Approximate values from a learned model (not calculations):

ML-r²SCAN run on CaZnSe2 (space group Pmn21) finished: maximum e_31,f of a clamped film = 0.58 C/m2